# Machine-learning estimates for materials that may not exist (not simulated directly)

Q: What does ML-r²SCAN give for a dilute W solute in Co (I-43m)?
A: The enthalpy of solution from the pure element is 0.48 eV.

Task: estimate the ML-r²SCAN result for a dilute Pt solute in W (Im-3m).
Answer: enthalpy of solution from the pure element 0.93 eV

Task: estimate the ML-r2SCAN+rVV10 result for V at infinite dilution in rhombohedral Bi (bismuth) (R-3m, #166).
Answer: enthalpy of solution from the pure element 1.65 eV

Q: What does ML-r²SCAN give for Ca at infinite dilution in hexagonal Ag (elemental silver) (P6₃/mmc, #194)?
A: The enthalpy of solution from the pure element is -0.42 eV.